# Estimates from a network trained on simulations (not calculations)

Within ML-r2SCAN, Sr<sub>2</sub>OS [P-1] is found to have an estimated band gap of 3.1 eV.
Within ML-r2SCAN, the iridium aluminum germanide IrAl<sub>6</sub>Ge<sub>2</sub> [P-62m] is found to have an estimated band gap of 0.0 eV.